Estimates, from a fitted model

For each compound: ML-estimated H_V [GPa]; ML-estimated thermal conductivity [W/(m K)]
Ce₂AgAsTe₅: 1.5, 0.64
ZnMo₁₂P₁₁: 11, 19.8
Sm₀.₈₂Dy₀.₁₈CrAl: 4.5, 2.74
Nb₂PdCl₂: 2.8, 4.00
Mn₉.₉Ni₁.₁Si₁₉: 12, 8.5
Hf₀.₉₇Re₀.₀₃: 2.1, 20.6
AlKSe₂: 1.0, 1.59
ZrOs2Sn: 9, 9.1